Surrogate-model predictions for possibly hypothetical materials (not first-principles results):

amorphous Bi–Zn–Sr–O–N (26.3 at.% Bi, 13.6 at.% Zn, 8.8 at.% Sr, 30.3 at.% O and 21 at.% N) by ML-r²SCAN+rVV10 (remark: a learned potential made the glass) => material density 6.85 g/cm^3
amorphous GeAsS (atomic ratio Ge:As:S = 22:39:39) by ML-r²SCAN+rVV10 (remark: a learned potential made the glass) => material density 3.69 g/cm^3
amorphous Ba–Si–Al–O–N (19.1 at.% Ba, 12.6 at.% Si, 11.7 at.% Al, 45.8 at.% O and 10.7 at.% N) by ML-r²SCAN+rVV10 (remark: a learned potential made the glass) => material density 4.27 g/cm^3
FeSiP glass (atomic ratio Fe:Si:P = 64:20:16) by ML-r²SCAN (remark: a learned potential made the glass) => material density 6.57 g/cm^3
amorphous FeNiB (atomic ratio Fe:Ni:B = 36:23:41) by ML-r²SCAN (remark: a learned potential made the glass) => material density 7.14 g/cm^3
amorphous Ge23As13Se64 by ML-r²SCAN+rVV10 (remark: a learned potential made the glass) => material density 4.19 g/cm^3
amorphous B25.2Sc6Al5.2La3.6O60 by ML-r²SCAN+rVV10 (remark: a learned potential made the glass) => material density 3.03 g/cm^3
amorphous Hf78Zr11Si11 oxide by ML-r²SCAN+rVV10 (remark: a learned potential made the glass) => material density 8.29 g/cm^3
amorphous Si81Hf19 oxynitride with 53% N by ML-r²SCAN+rVV10 (remark: a learned potential made the glass) => material density 4.16 g/cm^3
WBiAs glass (atomic ratio W:Bi:As = 46:25:29) by ML-r²SCAN+rVV10 (remark: a learned potential made the glass) => material density 11.40 g/cm^3
amorphous Fe53B29Al18 oxide by ML-r²SCAN+rVV10 (remark: a learned potential made the glass) => material density 3.79 g/cm^3
amorphous H59Fe18P23 by ML-r²SCAN (remark: a learned potential made the glass) => material density 4.17 g/cm^3
amorphous Ge3Se83Te14 by ML-r²SCAN+rVV10 (remark: a learned potential made the glass) => material density 4.47 g/cm^3
amorphous In–Zn–Ta–O (20.4 at.% In, 15.1 at.% Zn, 5.3 at.% Ta and 59.1 at.% O) by ML-r²SCAN+rVV10 (remark: a learned potential made the glass) => material density 6.83 g/cm^3
amorphous Hf–Al–Zn–O (26.3 at.% Hf, 5.3 at.% Al, 3.9 at.% Zn and 64.5 at.% O) by ML-r²SCAN+rVV10 (remark: a learned potential made the glass) => material density 8.50 g/cm^3
amorphous Si10S30Te60 by ML-r²SCAN+rVV10 (remark: a learned potential made the glass) => material density 4.51 g/cm^3